Estimated by a model fitted to DFT

| crystal | method | remark | ideal work of separation [J m⁻²] |
|---|---|---|---|
| P63/mmc Nb2GaC(0001) on R-3c TeO3(01-12) | surrogate r²SCAN+rVV10 | this method failed a lab check: work of separation | 8.32 |
| Nb3Te(100)/aluminum(111) junction | surrogate r²SCAN+rVV10 | - | 2.98 |